Estimates, from a fitted model

For each compound: ML-estimated melting point T_m [K]; ML-estimated incompressibility [gigapascals]
Sc57Pr13 | 1470 48.6
Ce0.14Sm0.86O1.8 | 2401 151
LiMo3S3ScSe5 | 1376 72
HoIr10Y2 | 2296 230
MgMn2 | 1362 84
CdMn3 | 1289 81
BaTl4O3 | 999 29.2
Co0.18Cu2.82NO0.396 | 1225 120
Na3O4V | 1215 47.4
TiH4 | 696 69
TaLu2 | 1925 73
TiPd5 | 1607 191
PtMo4 | 2135 292
NdSb2In | 1282 62
HZn2 | 615 54
In2Mg | 665 42.9